At the ML-HSE06 hybrid DFT level, Zn_Al in defect chalcopyrite ZnAl2Te4 (remark: further charges may be stable) shows an E(0/1-) - E_VBM of 0.17 eV.